Properties predicted by machine learning for real and hypothetical materials

ML-r2SCAN meta-GGA predicts that Ca2Zn3Ni4Ge4C2 (space group P-4m2) has an estimated band gap E_g of 0.00 eV.
ML-r²SCAN+rVV10 with HSE06 band edges gives Immm Sr2PdO3(001) on P42/mnm SnO2(100) a VBO (Sr2PdO3 − SnO2) of 2.60 eV.